GaSeO2? ML-estimated band gap is 3.43 electron volts.
What's the ML-estimated band gap of ScCu2O4? It's 1.84 eV.
The ML-estimated E_g of CsTmCdS3 is roughly 3.2 electron volts.